| Formula | Symmetry | System | Theory | Remark | Result |
|---|---|---|---|---|---|
| ZnPdMgTi | R3̄m | - | ML-r2SCAN | - | predicted energy band gap 0.00 eV |
| amorphous W₆₉Co₂₁Zr₁₀ alloy | - | - | ML-r2SCAN | a learned potential made the glass | formation energy 0.32 eV atom⁻¹ |
| P4̄3n silver phosphate (110)/P4/mbm Hf₃Si₂ (110) junction | - | - | ML-r2SCAN+rVV10 | this method failed a lab check | work of separation per unit area 4.21 J m⁻² |
| amorphous Hf₀.₂Ti₀.₈O₂ gate dielectric on 4H-SiC | - | - | ML-r2SCAN with hybrid band edges | a learned potential made the glass; this method failed a lab check | conduction band offset (insulator relative to the semiconductor) -0.30 eV |
| BiFe₆Mg₆Lu₂O₁₈ | C2/c | - | ML-r2SCAN+U | - | B_0 155 GPa |
| BiAgTeSe | F4̄3m | - | ML-r2SCAN+rVV10 | - | effective mass of a hole (m*_h) 0.46 mₑ |
| HgAg₂GeTe₂S₂ | C2 | beryllium interstitial defect, in the growth that favours it most | ML-r2SCAN+rVV10 with HSE06 band edges | further charges may be stable | defect formation enthalpy with the Fermi energy at midgap 1.72 eV |
| GdPd3As2 | C2/m | (20-1) surface | ML-r2SCAN | - | workfunction 3.84 eV |
| AlLu₇Li₆As₈O₃₆ | P4̄m2 | - | ML-r2SCAN | - | ΔE_f -2.45 eV atom⁻¹ |
| nickel (001)/Ca-terminated orthorhombic perovskite-structured calcium zirconate (010) | - | - | ML-r2SCAN+rVV10 with HSE06 band edges | - | n-type SBH 2.06 eV |
| AuLaBaSeS₂ | Cmcm | - | ML-r2SCAN+rVV10 | - | average electron effective mass 0.87 mₑ |
| PdRb₃H₅ | P4/mbm | - | ML-r2SCAN | without LO-TO splitting | maximum zone-center phonon frequency (no LO-TO splitting) 1886 cm⁻¹ |
| a-Ga₂O₃-La₂O₃ (molar ratio 52:48) | - | - | ML-r2SCAN+rVV10 | a learned potential made the glass | modulus of elasticity in tension 86 GPa |
| MnTiYLaSr₄O₁₁ | P2₁/c | - | ML-r2SCAN+U and HSE06 | - | static dielectric constant κ 28.9 |
| Al₂InTa₉ | P4/mmm | - | ML-r2SCAN | - | intraband plasma frequency 3.61 eV |
| Ga₂Pr₃Sr₂Ba₃ | I4̄m2 | - | ML-r2SCAN | - | shear modulus G 11.3 GPa |